Surrogate-model predictions

compound & space group & system & method & remark & result \\
\hline
monoclinic Ga2O3 & - & one Ga atom in place of a host O atom adjacent to Ti occupying one Ga site & estimated HSE06 & shallow levels aren't counted & thermodynamic charge transition level (+2/+1) from the valence band 2.59 eV \\
zinc-blende GaP & F-43m & Nb on Ga's site next to a vacancy of P & ML-estimated HSE06 & shallow levels aren't counted & 0/-1 charge-state transition energy above the VBM 1.14 eV \\
silicon & - & complex of a F_i interstitial and a nickel atom at an interstitial site & surrogate HSE06 & shallow levels aren't counted & +1/-1 charge-state transition energy above the VBM 0.73 eV \\
hexagonal La2O3 & P-3m1 & hydrogen interstitial beside substitutional calcium on the lanthanum sublattice & ML-HSE06 & shallow levels aren't counted & location of ε(+1/0) above the valence band edge 0.61 eV \\
Hf0.5Zr0.5O2 in hafnia's polar orthorhombic form, with Hf and Zr in alternate (001) planes & - & nearest-neighbour configuration of Li at an interstitial site and interstitial H & estimated HSE06 & shallow levels aren't counted & E(+2/0) − E_VBM 3.76 eV \\
wurtzite AlN & - & Li on Al's site next to Sr on Al's site & ML-predicted HSE06 & shallow levels aren't counted & E(+2/+1) − E_VBM 0.06 eV \\
bixbyite Y2O3 & - & one Fe atom in an interstitial position next to Sn substituting for Y & surrogate HSE06 & shallow levels aren't counted & E(+2/+1) − E_VBM 3.36 eV \\
4H-SiC & - & Co interstitial beside O replacing a C atom & ML-estimated HSE06 & shallow levels aren't counted & transition level above valence band (+1/0) 2.6 eV \\